Values estimated by a neural network (not simulated directly):

When the (102) surface of La4NiSb5 in P4/nmm is calculated with ML-r2SCAN+rVV10, the work function is 3.7 eV.